Estimates, from a fitted model

GeS3 sample notes — ML-estimated polycrystalline bulk modulus should be 13 gigapascals.
LaN2 sample notes — ML-estimated polycrystalline bulk modulus should be 110 gigapascals.